Machine-learning estimates, not calculations

Task: estimate the ML-predicted HSE06 result for Cd on the Hf sublattice and Zr on the Hf sublattice side by side in polar orthorhombic HfO2 (remark: shallow levels aren't counted).
Answer: -1/-2 level below the conduction band minimum 4.91 eV

Task: estimate the surrogate HSE06 result for a Mn_i interstitial beside a C interstitial in diamond cubic Si [Fd-3m] (remark: shallow levels aren't counted).
Answer: energy of the 0/-1 transition below the conduction band bottom 0.1 eV

Q: What does estimated HSE06 give for a vacancy of Ge next to a vacancy of Ge in α-quartz GeO2 (remark: shallow levels aren't counted)?
A: The E_C − ε(0/-1) is 2 eV.

Task: estimate the surrogate HSE06 result for the Be-on-Si substitution paired with substitutional S on the O site at nearest-neighbour distance in quartz (SiO2) [P3221] (remark: shallow levels aren't counted).
Answer: +2/+1 transition level relative to the CBM (downward) 6.3 eV